Crystal & Space group & System & Theory & Result \\
\hline
Pnma Co2Si(100) on Fm-3m ThO2(111) & - & - & ML-r²SCAN+rVV10 & smallest cross-interface atomic separation 1.9 Å \\
Cd2Rh3P & R-3m, rhombohedral & - & ML-DFT (r2SCAN) & ε2^inter(1.25 eV) 29 \\
Sc3CoPt2Al3 & P-62m, hexagonal & - & ML-DFT (r2SCAN) & unscreened free-electron (Drude) plasma energy 3.5 eV \\
Rb3ScSb2O6 & P-3m1, trigonal & - & ML-r²SCAN shifted to the HSE06 gap+SOC & estimated onset–gap separation (E_onset − E_gap) 0.27 eV \\
Ca2Ni2Sn & C2/c, monoclinic & - & ML-DFT (r2SCAN) & heat of formation with spin-orbit effects included -0.3 eV atom⁻¹ \\
PS7 & P1, triclinic & - & ML-r²SCAN+rVV10 & volumetric mass density 2.0 g/cm3 \\
Fe2Sn3Ge3BiRh2 & R-3, rhombohedral & - & ML-DFT (r2SCAN) & second-order elastic constant C13 61 GPa \\
Sr2CoAsC & P4/mmm, tetragonal & - & ML-DFT (r2SCAN) & σ_abs/V for a small spherical nanoparticle in water at λ = 700–1350 nm 7.2 μm²/μm³ \\
CoScNb2S6 & P312, trigonal & - & ML-r²SCAN+rVV10 & magnetization M 0.00 μ_B/atom \\
Zn3Ga5 & P4/mmm, tetragonal & - & ML-DFT (r2SCAN) & ε2^inter(5 eV) 1.1 \\
Sb3Se2 & I4/mmm & - & ML-r²SCAN+rVV10 & ε2^inter(1.5 eV) 33 \\
Al5Bi14Pb5 & C2/m, monoclinic & - & ML-DFT (r2SCAN) & σ_abs/V for a small spherical nanoparticle in water at λ = 700–1350 nm 2.8 μm²/μm³ \\
Mn3VC4 & I4/mmm, tetragonal & - & ML-DFT (r2SCAN) & CIE 1976 lightness 77 \\
Cu2LaZn & Cmcm & - & ML-DFT (r2SCAN) & second-order elastic constant C13 63 GPa \\
NiFeSnF6 & C2, monoclinic & - & ML-r²SCAN+U and HSE06 & largest longitudinal piezoelectric modulus d 15 pC/N \\
AmAgTiO6 & P-31c, trigonal & - & ML-DFT (r2SCAN) & heat of formation with spin-orbit effects included -2.2 eV atom⁻¹ \\
YPtMn2Ga & Imm2 & - & ML-DFT (r2SCAN) & resistivity–mean free path product along the best axis 15 ×10⁻¹⁶ Ω m² \\
Cs5Au5HgBi4 & Pmna, orthorhombic & - & ML-DFT (r2SCAN) & second-order elastic constant C13 11 GPa \\
GdBiO2Br2 & P4mm, tetragonal & - & ML-r²SCAN+rVV10 shifted to the HSE06 gap & index of refraction along c at a wavelength of 589 nm 2.2 \\
Ti2Ag2Sn & R-3m, rhombohedral & - & ML-DFT (r2SCAN) & optical reflectivity R at 633 nm 55 % \\
Cu2Mo2O5 & P21/c, monoclinic & - & ML-DFT (r2SCAN) & density of electronic states at εF 0.18 per eV per atom \\
MgSi3Ag2GeSe3S7 & C2 & at 300 K & ML-DFT (r2SCAN) & thermal-conductivity-weighted median phonon group velocity 1.8 km/s \\
GeTc & P63/mmc, hexagonal & - & ML-DFT (r2SCAN) & mean ε2 over 800–2500 nm (interband only, no Drude term) 30 \\
In2VTe4 & P-3m1 & - & ML-r²SCAN+rVV10 & largest magnetic moment from the spin density integrated over an atomic sphere 2.6 μ_B \\